Surrogate-model predictions

Within surrogate DFT (r2SCAN), diffusion of interstitial copper in polar orthorhombic hafnium oxide (net charge 0) is found to have a migration barrier of 1.2 eV. Within estimated hybrid DFT (HSE06), a defect pair of a substitutional gold dopant and interstitial nickel in silicon is found to have a binding energy for (Au_Si-Ni_i)^{+} from Au_Si^{+} + Ni_i^{0} (energy cost of separating the pair) of 0.64 eV. A defect pair of a germanium-for-zirconium substitution and a phosphorus-for-oxygen substitution in m-zirconia was studied in ML-predicted hybrid DFT (HSE06), where its binding energy for neutral pair from neutral constituents (energy cost of separating the pair) equals 1.61 eV. A defect pair of a lithium-for-aluminum substitution and a nitrogen-for-oxygen substitution in sapphire (alumina) was studied in ML-hybrid DFT (HSE06) (remark: shallow levels aren't counted), where its (2+/+) thermodynamic transition level below the conduction band edge equals 6.55 eV.